Machine-learning estimates, not calculations

* InGaSb2 (100) [zincblende (110)] with a RbHoS2 (10-14) overlayer: ML-estimated r2SCAN+rVV10 work of separation per unit area 0.43 J m-2
* La2GeI2 (0001) with a Hf2Te (100) overlayer: ML-estimated r2SCAN+rVV10 (remark: this method failed a lab check: work of separation) work of separation per unit area 0.41 J m-2